Estimates for ideal, clean interfaces

Fm-3m NdS(100) on top of F-43m AlP(100) by estimated r2SCAN+rVV10 (remark: this method failed a lab check: work of separation) → work of separation 1.53 J m⁻²